Rough figures, taken from calculations and perturbed at random.

Note that the approximate DFT-r2SCAN upper bound on the 3D migration barrier for migration of the Au interstitial in monoclinic HfO₂ (hafnium dioxide) (No. 14, monoclinic, singly negative) (remark: The r2SCAN search in 96 sites also met a path whose top is at only about 1.6 eV) is 3.6 eV.
The approximate DFT-r2SCAN data give the upper bound on the 3D migration barrier for Ga migration by the interstitial mechanism in HfZrO4 (Pc, ordered ferroelectric, charge +1) as about 1.9 eV.
In approximate DFT-r2SCAN, the upper bound on the 3D migration barrier associated with F migration by the vacancy mechanism in Al2O3 (C2/m, θ-phase, on O's site, paired with a vacancy of O, charge +1) (remark: At the highest saddle the closed shell isn't the lowest electronic state) is 4.61 eV.
Applied to migration of the Fe interstitial in tetragonal GeO₂ (germanium oxide) (No. 136, rutile, doubly positive) (remark: At the highest saddle the closed shell isn't the lowest electronic state; If the spin changes on the way, to 4 unpaired electrons, the barrier in r2SCAN could be as low as 0.62 eV; If the spin changes on the way, to 2 unpaired electrons, the barrier in r2SCAN in the smaller cell could be as low as 1.18 eV), approximate DFT-r2SCAN gives the upper bound on the 3D migration barrier as 3.01 eV.
The approximate DFT-r2SCAN functional places the upper limit of the migration energy within the (0 1 0) plane for Ar migration by the interstitial mechanism in HfZrO4 (Pc, ordered ferroelectric, charge 0) (remark: r2SCAN's barrier changed by -0.35 eV from the smaller supercell to the larger, so it may not be converged in the cell's size) at 2.4 eV.
The approximate DFT-r2SCAN prediction for the upper bound on the 3D migration barrier of migration of the Li interstitial in monoclinic HfO₂ (hafnium dioxide) (No. 14, monoclinic, singly positive) is about 3.23 eV.
The short answer is that the approximate DFT-r2SCAN upper limit of the migration energy within the (2 0 1̄) plane for N migration by the interstitial mechanism in Ga2O3 (C2/m, β-phase, charge +3) is 1.9 eV.
System: migration of the Ta interstitial in monoclinic HfZrO₄ (HZO) (No. 7, ordered ferroelectric, net charge +5) (remark: The r2SCAN search in the smaller supercell gave a path whose top lies 0.3 eV above this path's highest saddle in that same cell; r2SCAN's barrier changed by -0.65 eV from the smaller supercell to the larger, so it may not be converged in the cell's size); functional: approximate DFT-r2SCAN; upper bound on the 3D migration barrier: 3.18 eV.
The approximate DFT-r2SCAN functional places the upper bound on the 3D migration barrier for migration of the F interstitial in tetragonal As₂GaIn (No. 115, ordered zinc-blende, singly negative) (remark: The lowest form's or the saddle's largest moves, in the smaller cell and then in HSE06, add up to over 0.8 Å, so HSE06's value is less sure) at 0.8 eV.
With exchange and correlation described by approximate DFT-r2SCAN, the upper bound on the 3D migration barrier for vacancy-assisted diffusion of substitutional S on O sites in monoclinic ZrO₂ (zirconium oxide) (No. 14, monoclinic, net charge 0) (remark: In HSE06, in the smaller cell, the end of a hop relaxed to below the form that HSE06's barrier counts from, so that barrier may be too low by about 0.1 eV) is about 2.69 eV.
For reference, the approximate DFT-r2SCAN upper bound on the 3D migration barrier for migration of the Fe interstitial in orthorhombic YF₃ (yttrium trifluoride) (No. 62, orthorhombic, net charge 0, unpaired electrons: 2) (remark: The lowest form's or the saddle's largest moves, in the smaller cell and then in HSE06, add up to over 0.8 Å, so HSE06's value is less sure) is 0.81 eV.
If approximate DFT-r2SCAN is used for migration of the B interstitial in monoclinic HfO₂ (hafnium dioxide) (No. 14, monoclinic, triply positive), the resulting upper bound on the 3D migration barrier is 3.7 eV.
Note that the approximate DFT-r2SCAN upper bound on the 3D migration barrier for B migration by the interstitial mechanism in WSe2 (P63/mmc, bulk 2H, charge +1) is 2.24 eV.
Evaluating the upper bound on the 3D migration barrier for migration of the Ag interstitial in hexagonal SiC (silicon carbide) (No. 186, 4H, singly positive) with approximate DFT-r2SCAN gives about 1.39 eV.
Modelling Ca migration by the interstitial mechanism in AlN (P63mc, wurtzite, charge +2) with approximate DFT-r2SCAN, one finds that the upper bound on the 3D migration barrier is 2.0 eV.
The approximate DFT-r2SCAN upper bound on the 3D migration barrier for B migration by the vacancy mechanism in SiC (P63mc, 4H, on Si's site, paired with a vacancy of Si, charge 0, unpaired electrons: 1) is about 7.21 eV.
This section concerns migration of the Br interstitial in orthorhombic YF₃ (yttrium trifluoride) (No. 62, orthorhombic, singly positive), whose upper bound on the 3D migration barrier in approximate DFT-r2SCAN is about 1.31 eV.
